Estimated by a model fitted to DFT

W_int(+2) in C in Fd-3m (diamond-cubic) was studied in ML-HSE06, where its migration barrier equals 3.8 eV.
Within estimated HSE06, the Br interstitial, q = +3 in zinc-blende ZnTe is found to have a diffusion barrier of 1.04 eV.
Within surrogate HSE06, interstitial Ti [+2] in wurtzite BeO is found to have a kinetic barrier to long-range diffusion of 1.27 eV.
The Y_Ga-V_Ga pair, q = +3 in GaSb in F-43m (zinc-blende) was studied in ML-predicted r2SCAN, where its activation energy for migration equals 1.91 eV.
Se interstitial with charge +2 in germanium was studied in ML-HSE06, where its migration barrier equals 1.4 eV.
Within ML-predicted HSE06, Ni_int in charge state +1 in MoS2 in P63/mmc (bulk 2H) is found to have an activation energy for migration of 0.68 eV.
Within surrogate r2SCAN, vacancy-mediated tantalum diffusion in BAs in F-43m (zinc-blende, on B's site, paired with a vacancy of B, charge -1) is found to have a migration barrier of 3.67 eV.
Within ML-HSE06, migration of interstitial Fe in GeO2 in P42/mnm (rutile, charge +3) is found to have a migration barrier of 0.82 eV.
S migration by the vacancy mechanism in ZrN in Fm-3m (rock-salt, on Zr's site, paired with a vacancy of Zr) was studied in surrogate r2SCAN, where its hopping barrier for long-range diffusion equals 3.37 eV.
Within ML-estimated HSE06, vacancy-mediated C diffusion in AlAs in F-43m (zinc-blende, on As's site, paired with a vacancy of As, charge 0) is found to have a migration enthalpy of 2.62 eV.
Within ML-HSE06, P_Zn + V_Zn complex with charge +1 in zinc-blende ZnSe is found to have a rate-limiting migration barrier of 2.32 eV.
Within estimated r2SCAN, migration of interstitial tantalum in SiC in F-43m (3C, charge +3) is found to have a long-range migration barrier of 2.14 eV.